Surrogate-model predictions

We ran ML-estimated r2SCAN+rVV10 on a film of P6/mmm TaB2(10-11) on Pm-3m YPt3(100) and found that its work of separation (WoS) is 3.78 J/m^2.

When P6/mmm TaB2(10-12) on P3121 BaZnO2(10-12) is calculated with ML-estimated r2SCAN+rVV10 (remark: this method failed a lab check: work of separation), the work of separation (WoS) is 2.5 J/m^2.